amorphous Sc₅₇Se₄₃ by ML-r2SCAN+rVV10 (remark: a learned potential made the glass) → formation energy -1.34 eV/atom